ML-HSE06 with spin–orbit coupling gives the InxGa1−xSb (x = 0.25)/AlAs1−xSbx (x = 0.75) heterojunction, coherently strained to (110)-oriented InP (remark: this method failed a lab check) a conduction band lineup (AlAs0.25Sb0.75 measured from In0.25Ga0.75Sb) of 0.2 eV.
ML-HSE06 with spin–orbit coupling gives the In0.375Ga0.625As0.875Sb0.125/In0.4375Al0.0625Ga0.5As heterojunction, coherently strained to (001)-oriented Zn0.375Cd0.25Mg0.375Se (remark: this method failed a lab check) a conduction band lineup (In0.4375Al0.0625Ga0.5As measured from In0.375Ga0.625As0.875Sb0.125) of 0.1 eV.
ML-HSE06 with spin–orbit coupling gives the InxGa1−xAs (x = 0.8125)/Cd0.375Mg0.625S0.625Se0.375 heterojunction, coherently strained to (001)-oriented InP (remark: this method failed a lab check) a conduction band lineup (Cd0.375Mg0.625S0.625Se0.375 measured from In0.8125Ga0.1875As) of 0.8 eV.
ML-HSE06 with spin–orbit coupling gives the In0.5Ga0.5As0.0625Sb0.9375/InxAl1−xSb (x = 0.5) heterojunction, coherently strained to (001)-oriented GaSb (remark: this method failed a lab check) a conduction band lineup (In0.5Al0.5Sb measured from In0.5Ga0.5As0.0625Sb0.9375) of 0.6 eV.